NbO on Cd2SeTe(110) / ML-r²SCAN / interface energy: -0.45 J m-2